CeZnIr (No. 189) possesses an ML-estimated cell parameter a of 7.67 Å. Among its properties, Ba2SrPt6Rh (No. 225) has an ML-estimated lattice constant a of 0.86 nm.